Learned estimates of DFT results.

Zn2NiPt [#225] by ML-PBEsol => bulk modulus K 188 GPa
Ti5Sn3/N-terminated diamond(001) interface by ML-r2SCAN with HSE06 band edges (remark: this method failed a lab check) => electron Schottky barrier 3.38 eV
CaAl2Te4 [I422], (001) surface, from the bulk band edges by ML-HSE06 => ionization potential 4.93 eV
diyttrium carbide/InGaAs2(001) interface by ML-r2SCAN with HSE06 band edges (remark: this method failed a lab check) => electron Schottky barrier -0.43 eV
BaHf2SnO6 [#26], (010) facet by ML-r2SCAN+rVV10 => ionization potential 5.05 eV
ZnHgTe2 [I-42d], temperature: 300 by ML-r2SCAN => direction-averaged phonon thermal conductivity of the isotopically pure crystal at 300 K from the Boltzmann transport equation with r2SCAN 1.16 W/(m K)
CaMo2O4 [#227], neutral V_O, under oxygen-rich conditions by ML-r2SCAN+U => formation energy E_f 5.38 eV
Ir3Be2Sn4 [#44] by ML-r2SCAN => electron-phonon resistivity at 300 K 30.2 μΩ·cm